Rb₄Ca₂Mn₂TeS₇ (C2/c)
functional: ML-r2SCAN+rVV10 shifted to the HSE06 gap
efficiency of an ideal solar cell 0.5 μm thick by direct absorption: 25.5 %

Ca2Fe2Co18Ni5Bi4 (R3m)
functional: ML-DFT (r2SCAN)
states at Fermi level with spin-orbit coupling: 0.73 per eV per atom

Ti₁₀Ta₆Sb (P-31m)
functional: ML-DFT (r2SCAN)
states at Fermi level with spin-orbit coupling: 1.00 per eV per atom

GaMg₄Cu₂ (P4₂/mnm)
functional: ML-DFT (r2SCAN)
interband ε2 (2 eV): 20.9

Co₂SiB (Pmm2)
functional: ML-DFT (r2SCAN)
interband ε2 (5 eV): 11.7

RbBr (Fm-3m)
functional: ML-r2SCAN+rVV10 shifted to the HSE06 gap
onset of direct absorption at 1 per μm: 5.54 eV

SrV₃(BO₃)₄ (C2)
functional: ML-r2SCAN+U and HSE06
total infrared intensity: 24613 km/mol

Ba₂La₂Bi₃ (P1)
functional: ML-r2SCAN+rVV10
Debye temperature: 159 K